ML-r²SCAN predicts that amorphous 90.1MgO·6.6Ta2O5·3.3La2O3 (remark: a learned potential made the glass) has a dielectric constant κ (static) of 13.